Machine-learning estimates, not calculations

With ML-hybrid DFT (HSE06), we obtain for the Al–vacancy pair (VSi–AlSi) in diamond cubic elemental silicon (space group No. 227) a binding energy E_b for neutral defects (isolated defects minus complex) of 1.76 eV.

Calculations on a Zn interstitial complexed with substitutional Ga on the Zn site (Zn_i–Ga_Zn) in zincite (zinc monoxide) with ML-estimated hybrid DFT (HSE06) yield a binding energy E_b for neutral defects (isolated defects minus complex) of -0.55 eV.

Calculations on substitutional Nb on the Ga site complexed with substitutional Ge on the Ga site (NbGa–GeGa) in wurtzite gallium mononitride (space group No. 186) with ML-estimated hybrid DFT (HSE06) yield a binding energy E_b for Ge_Ga¹⁺ + Nb_Ga⁰ -> (Ge_Ga-Nb_Ga)¹⁺ (isolated defects minus complex) of 0.08 eV.

Calculations on a Co interstitial complexed with substitutional N on the O site (Co_i–N_O) in beta-gallium sesquioxide (space group No. 12) with estimated hybrid DFT (HSE06) yield a binding energy E_b for Fermi level at the host's own trapped hole's level (isolated defects minus complex) of -2.62 eV.

Calculations on a Co interstitial complexed with substitutional Zn on the Al site (Co_i–Zn_Al) in w-aluminium nitride with ML-predicted hybrid DFT (HSE06) yield a binding energy E_b for E_F at midgap (isolated defects minus complex) of 0.89 eV.

Calculations on an O interstitial complexed with substitutional Ga on the B site (O_i–Ga_B) in hexagonal boron nitride with estimated hybrid DFT (HSE06) yield a binding energy E_b for Ga_B⁰ + O_i⁰ -> (Ga_B-O_i)⁰ (isolated defects minus complex) of 0.39 eV.

Calculations on In on Si's site next to interstitial N in 4H-SiC (space group P63mc) with ML-predicted hybrid DFT (HSE06) yield a binding energy E_b for In_Si¹⁻ + N_i¹⁻ -> (In_Si-N_i)²⁻ (isolated defects minus complex) of -0.5 eV.

Calculations on a vacant O site complexed with substitutional N on the O site (VO–NO) in HfO2 (hafnium(IV) oxide) (space group No. 29) with surrogate hybrid DFT (HSE06) yield a binding energy E_b for N_O¹⁻ + Vac_O¹⁺ -> (N_O-Vac_O)⁰ (isolated defects minus complex) of 0.42 eV.

Calculations on substitutional Sn on the Si site complexed with substitutional P on the Si site (SnSi–PSi) in beta-trisilicon tetranitride with surrogate hybrid DFT (HSE06) yield a binding energy E_b for E_F at the CBM (isolated defects minus complex) of -1.33 eV.

Calculations on a N interstitial complexed with substitutional Li (N_i–Li_Ge) in diamond-cubic germanium (space group No. 227) with ML-estimated hybrid DFT (HSE06) yield a binding energy E_b for Li_Ge¹⁻ + N_i¹⁺ -> (Li_Ge-N_i)⁰ (isolated defects minus complex) of 1.82 eV.

With ML-hybrid DFT (HSE06), we obtain for a H interstitial complexed with substitutional Sc (H_i–Sc_C) in C (carbon) (space group No. 227) a binding energy E_b for Sc_C⁰ + H_i¹⁺ -> (Sc_C-H_i)¹⁺ (isolated defects minus complex) of 2.45 eV.

With ML-estimated hybrid DFT (HSE06), we obtain for a vanadium interstitial complexed with substitutional Sb on the Si site in zircon-type hafnium(IV) silicate a binding energy E_b for Sb_Si¹⁻ + vanadium_i⁰ -> (Sb_Si-vanadium_i)¹⁻ (isolated defects minus complex) of 1.21 eV.

Calculations on substitutional Te on the O site complexed with substitutional F on the O site (TeO–FO) in monoclinic zirconium(IV) oxide (space group No. 14) with surrogate hybrid DFT (HSE06) yield a binding energy E_b for neutral defects (isolated defects minus complex) of 0.58 eV.

With ML-predicted hybrid DFT (HSE06), we obtain for O on N's site next to interstitial K in Si2N2O (space group Cmc21) a binding energy E_b for E_F at the CBM (isolated defects minus complex) of 1.3 eV.

Calculations on a vacant O site complexed with substitutional Zn on the Si site (VO–ZnSi) in alpha-quartz silicon(IV) oxide with ML-predicted hybrid DFT (HSE06) yield a binding energy E_b for neutral defects (isolated defects minus complex) of 5.59 eV.

Calculations on Si on Be's site next to a vacancy of Be in wurtzite BeO (space group P63mc) with estimated hybrid DFT (HSE06) yield a binding energy E_b for Si_Be²⁺ + Vac_Be¹⁻ -> (Si_Be-Vac_Be)¹⁺ (isolated defects minus complex) of 1.67 eV.